Machine-learning estimates, not calculations

{"compound": "film of orthorhombic NiB(111) on orthorhombic BaCu₄S₃(010)", "method": "estimated r2SCAN+rVV10", "remark": "this method failed a lab check: work of separation", "W_sep [J m⁻²]": 0.6}
{"compound": "La(001) on ScN(001) (rock salt structure)", "method": "estimated r2SCAN+rVV10", "remark": "this method failed its lab check", "W_sep [J m⁻²]": 1.3}
{"compound": "film of cubic ScPd₃(100) on cubic ZrRh₃(111)", "method": "estimated r2SCAN+rVV10", "W_sep [J m⁻²]": 3.9}
{"compound": "film of cubic Rh(111) on cubic CaF₂(111)", "method": "estimated r2SCAN+rVV10", "remark": "this method failed a lab check: work of separation", "W_sep [J m⁻²]": 0.5}
{"compound": "film of cubic MgAg(110) on cubic KMgH₃(110)", "method": "estimated r2SCAN+rVV10", "remark": "this method failed a lab check: work of separation", "W_sep [J m⁻²]": 0.8}
{"compound": "film of hexagonal Ru₇B₃(0001) on W(111) (Im3̄m)", "method": "estimated r2SCAN+rVV10", "W_sep [J m⁻²]": 5.7}
{"compound": "Os(0001) on ZrO2(001) (baddeleyite structure)", "method": "estimated r2SCAN+rVV10", "remark": "this method failed a lab check: a work of adhesion's change between two substrates", "W_sep [J m⁻²]": 1.7}
{"compound": "film of tetragonal ZrS(001) on monoclinic BiVO₄(010)", "method": "estimated r2SCAN+rVV10", "remark": "this method failed a lab check: work of separation", "W_sep [J m⁻²]": 1.5}
{"compound": "R-3m Ti8C5(01-12) on F-43m CuI(110)", "method": "estimated r2SCAN+rVV10", "remark": "this method failed a lab check: work of separation", "W_sep [J m⁻²]": 1.6}
{"compound": "Sc(0001)/Si-terminated Mo₅Si₃(110) (W5Si3 structure) stack", "method": "estimated r2SCAN+rVV10", "remark": "this method has passed no lab check, and failed one on pairs that react", "W_sep [J m⁻²]": 3.6}
{"compound": "Ag(001)/Si-terminated La₂SiO₅(010) (X1 oxyorthosilicate structure) stack", "method": "estimated r2SCAN+rVV10", "remark": "this method failed a lab check: a work of adhesion's change between two substrates", "W_sep [J m⁻²]": 0.7}
{"compound": "P63/mmc TiSe(10-10) on Fd-3m PrPt2(111)", "method": "estimated r2SCAN+rVV10", "W_sep [J m⁻²]": 1.9}